Estimated by a model fitted to DFT

ML-predicted r2SCAN+rVV10 gives Pb(001) on VB(111) (CrB structure) (remark: this method has passed no lab check, and failed one on pairs that react) a work of separation W_sep of 1.72 J/m2.

ML-predicted r2SCAN+rVV10 gives AuZn(110) [Pm-3m] on top of BaTiO₃(100) [P4mm] (remark: this method failed a lab check: work of separation) a work of separation W_sep of 1.05 J/m2.